Estimates, from a fitted model

Columns: ML-estimated modulus of rigidity [gigapascals]; ML-estimated volume per atom [Å³]; ML-estimated formation energy [eV/atom]; ML-estimated T_m [K]
B$_{2}$Nd$_{3}$Ru$_{3}$ | 35 18.44 -0.43 1490
Ti$_{0.96}$Sn$_{0.04}$C$_{0.994}$ | 180 10.83 -0.93 3042
Mg$_{3}$Sb$_{1.99}$S$_{0.01}$ | 15 26.2 -0.49 1265
TiC0.64N0.36 | 200 10.05 -1.33 3129
EuS$_{2}$ (I4/mcm) | 33 21.6 -1.83 1608
Nb$_{2}$Si | 110 16.25 -0.61 2718
In$_{0.2}$Bi$_{0.8}$ | 10 31.5 -0.04 447
TaC$_{0.3856}$B$_{0.5784}$ (Fm-3m) | 210 11.40 -0.77 3196
CaInPt4 | 61 17.85 -0.68 1796
Cs$_{3}$AsSe$_{3}$ | 6.5 39.4 -1.10 883
Si$_{2}$Al | 45 17.44 0.03 970
KYRhF$_{7}$ | 26 14.30 -3.14 1123